{"compound": "amorphous Si93Cu7 oxynitride with 72% N", "method": "ML-r²SCAN", "remark": "a learned potential made the glass", "static dielectric constant": 7.8}
{"compound": "(ZnO)0.64(SnO2)0.19(CaO)0.17 glass", "method": "ML-r²SCAN", "remark": "a learned potential made the glass", "static dielectric constant": 13.5}
{"compound": "amorphous Lu66Ge19Cu15 oxide", "method": "ML-r²SCAN", "remark": "a learned potential made the glass", "static dielectric constant": 14.3}
{"compound": "Y32Ge39Se29 glass (at.%)", "method": "ML-r²SCAN", "remark": "a learned potential made the glass", "static dielectric constant": 20.8}
{"compound": "(SiO2)0.72(TiO2)0.222(P2O5)0.058 glass", "method": "ML-r²SCAN", "remark": "a learned potential made the glass", "static dielectric constant": 5.33}
{"compound": "Ga13Si26Se61 glass (at.%)", "method": "ML-r²SCAN", "remark": "a learned potential made the glass", "static dielectric constant": 7.9}
{"compound": "amorphous Al73Si19Ti8 oxide", "method": "ML-r²SCAN", "remark": "a learned potential made the glass", "static dielectric constant": 8.3}
{"compound": "amorphous Nb61Al24Zr9Ti6 oxide", "method": "ML-r²SCAN", "remark": "a learned potential made the glass", "static dielectric constant": 18.8}